Output of a DFT surrogate (not simulated directly).

When Ca2Ag2Al3 intermetallic [C2/m] is calculated with ML-r2SCAN, the small-sphere absorption in water over the 400–700 nm range is 19.5 μm²/μm³.

We ran ML-r2SCAN on Ta6FeIn2 intermetallic [P-62m] and found that its small-sphere absorption in water over the 400–700 nm range is 12.2 μm²/μm³.

We ran ML-r2SCAN on LaRhIrGe2 [I-4m2] and found that its small-sphere absorption in water over the 400–700 nm range is 15.9 μm²/μm³.

When ZrPt5Zn4 intermetallic [P4/mmm] is calculated with ML-r2SCAN, the small-sphere absorption in water over the 400–700 nm range is 19.7 μm²/μm³.

We ran ML-r2SCAN on Fe3Ni2Pt intermetallic [Cmmm] and found that its small-sphere absorption in water over the 400–700 nm range is 12.4 μm²/μm³.

We ran ML-r2SCAN on Cu2Pd5Pt2 intermetallic [P2/m] and found that its small-sphere absorption in water over the 400–700 nm range is 15.5 μm²/μm³.

We ran ML-r2SCAN on the strontium cobalt germanide SrCo2Ge2 [I4/mmm] and found that its small-sphere absorption in water over the 400–700 nm range is 17.9 μm²/μm³.

We ran ML-r2SCAN on Sc6Ru5Rh [P4/nmm] and found that its small-sphere absorption in water over the 400–700 nm range is 15.6 μm²/μm³.

When RuGa8 intermetallic [I4/mmm] is calculated with ML-r2SCAN, the small-sphere absorption in water over the 400–700 nm range is 7.82 μm²/μm³.

We ran ML-r2SCAN on Ba3Zn4P2 [P21/m] and found that its small-sphere absorption in water over the 400–700 nm range is 14.9 μm²/μm³.

When Eu6Ge3TeS2 [C2/m] is calculated with ML-r²SCAN+rVV10, the small-sphere absorption in water over the 400–700 nm range is 15.9 μm²/μm³.

We ran ML-r2SCAN on FeCu3Ni4Pd intermetallic [P-1] and found that its small-sphere absorption in water over the 400–700 nm range is 15.5 μm²/μm³.

When the potassium boride KB8 [Fddd] is calculated with ML-r2SCAN, the small-sphere absorption in water over the 400–700 nm range is 7.46 μm²/μm³.

We ran ML-r2SCAN on the calcium magnesium rhodium antimonide Ca2MgRh3Sb4 [P-4m2] and found that its small-sphere absorption in water over the 400–700 nm range is 24.6 μm²/μm³.

We ran ML-r2SCAN on Mg4ScTiAlInPt2 [F-43m] and found that its small-sphere absorption in water over the 400–700 nm range is 15.3 μm²/μm³.

We ran ML-r2SCAN on ZnPd4Al intermetallic [Cmmm] and found that its small-sphere absorption in water over the 400–700 nm range is 24.7 μm²/μm³.

We ran ML-r2SCAN on the strontium hafnium zirconium phosphide Sr3Hf2ZrP6 [P2_1] and found that its small-sphere absorption in water over the 400–700 nm range is 16.5 μm²/μm³.

When Ge2Au2Zn7 [Imm2] is calculated with ML-r2SCAN, the small-sphere absorption in water over the 400–700 nm range is 10.5 μm²/μm³.

When Sc2GeSb [Cmcm] is calculated with ML-r2SCAN, the small-sphere absorption in water over the 400–700 nm range is 12.7 μm²/μm³.

When Ti4MoIr5 intermetallic [P4/mmm] is calculated with ML-r2SCAN, the small-sphere absorption in water over the 400–700 nm range is 7.45 μm²/μm³.

We ran ML-r2SCAN on the zinc scandium sulfide Zn2ScS3 [P-3m1] and found that its small-sphere absorption in water over the 400–700 nm range is 4.00 μm²/μm³.

We ran ML-r2SCAN on Ni2CrCu intermetallic [I-4m2] and found that its small-sphere absorption in water over the 400–700 nm range is 10.7 μm²/μm³.

We ran ML-r2SCAN on copper palladium nitride (PdCu3N) [Pm-3m] and found that its small-sphere absorption in water over the 400–700 nm range is 15.1 μm²/μm³.

We ran ML-r2SCAN on the strontium copper germanide SrCu2Ge2 [P4/nmm] and found that its small-sphere absorption in water over the 400–700 nm range is 29.4 μm²/μm³.